Estimated by a model fitted to DFT

[ML-predicted HSE06] monoclinic HfO2, C on Hf's site next to interstitial Be (remark: shallow levels aren't counted): -2/-3 charge-state transition energy above the VBM = 5.19 eV
[surrogate HSE06] α-Al2O3 (space group R-3c), Mn atom at an interstitial site beside substitutional Sc on the Al sublattice (remark: shallow levels aren't counted): thermodynamic +3/+2 level above the valence band = 1.69 eV
[estimated HSE06] HfZrO4 (space group Pc), Na substituting for Zr in the first coordination shell of the Na interstitial, an ordered alloy (remark: shallow levels aren't counted): thermodynamic charge transition level (0/-2) from the valence band = 1.4 eV